# Learned estimates of DFT results for possibly hypothetical materials (not calculations)

| compound | theory | remark | formation energy [eV/atom] |
|---|---|---|---|
| CaSiTiOx glass (Ca:Si:Ti = 48:42:10) | ML-r2SCAN+rVV10 | a learned potential made the glass | -3.2 |
| amorphous Ga42In27Sn22Zn9 oxide | ML-r2SCAN+rVV10 | a learned potential made the glass | -1.8 |
| Sn–Ge–Te–Se glass (32 at.% Sn, 26 at.% Ge, 6 at.% Te and 36 at.% Se) | ML-r2SCAN+rVV10 | a learned potential made the glass | -0.1 |
| non-crystalline Zr–B (77 at.% Zr and 23 at.% B) | ML-r2SCAN | a learned potential made the glass | -0.1 |
| YTaOx glass (Y:Ta = 63:37) | ML-r2SCAN+rVV10 | a learned potential made the glass | -3.6 |
| non-crystalline Ni–Nb–Si (84 at.% Ni, 6 at.% Nb and 10 at.% Si) | ML-r2SCAN | a learned potential made the glass | -0.1 |
| In–Te–Se glass (61 at.% In, 20 at.% Te and 19 at.% Se) | ML-r2SCAN+rVV10 | a learned potential made the glass | -0.3 |
| amorphous Y83Sc17 oxynitride with 20% N | ML-r2SCAN+rVV10 | a learned potential made the glass | -3.3 |
| amorphous La67Al33 oxynitride with 16% N | ML-r2SCAN+rVV10 | a learned potential made the glass | -3.2 |
| amorphous Sb32Ti24Se36W8 | ML-r2SCAN+rVV10 | a learned potential made the glass | -0.4 |
| amorphous Si56La28Ti16 oxide | ML-r2SCAN+rVV10 | a learned potential made the glass | -3.3 |
| amorphous Al68Si32 oxynitride with 43% N | ML-r2SCAN+rVV10 | a learned potential made the glass | -2.3 |
| HfTaZrOx glass (Hf:Ta:Zr = 61:33:6) | ML-r2SCAN+rVV10 | a learned potential made the glass | -3.5 |
| amorphous W83La17 oxide | ML-r2SCAN+rVV10 | a learned potential made the glass | -2.5 |
| Si₀.₆₇₇N₀.₃₂₃:H glass (35 at.% H, density 2.088 g/cm³) | ML-r2SCAN+rVV10 | a learned potential made the glass | -0.3 |
| hafnium zirconium titanium oxide glass (Zr/(Hf+Zr+Ti) = 0.3, Ti/(Hf+Zr+Ti) = 0.16) | ML-r2SCAN+rVV10 | a learned potential made the glass | -3.6 |
| In–As–Sb glass (26 at.% In, 51 at.% As and 23 at.% Sb) | ML-r2SCAN+rVV10 | a learned potential made the glass | -0.1 |
| GeSiTiTaOx glass (Ge:Si:Ti:Ta = 37:25:19:19) | ML-r2SCAN+rVV10 | a learned potential made the glass | -2.6 |
| Al–Pb–Se–S glass (37 at.% Al, 22 at.% Pb, 10 at.% Se and 31 at.% S) | ML-r2SCAN+rVV10 | a learned potential made the glass | -0.8 |
| amorphous La82Co18 oxide | ML-r2SCAN+rVV10 | a learned potential made the glass | -3.4 |
| HfTiBiOx glass (Hf:Ti:Bi = 49:26:25) | ML-r2SCAN+rVV10 | a learned potential made the glass | -3.1 |
| Si-Al-O-N glass (cation ratio Si:Al = 87:13, N/(N+O) = 0.37) | ML-r2SCAN+rVV10 | a learned potential made the glass | -2.2 |
| TaWAlOx glass (Ta:W:Al = 75:20:5) | ML-r2SCAN+rVV10 | a learned potential made the glass | -2.9 |
| SiWAlOx glass (Si:W:Al = 72:18:10) | ML-r2SCAN+rVV10 | a learned potential made the glass | -2.8 |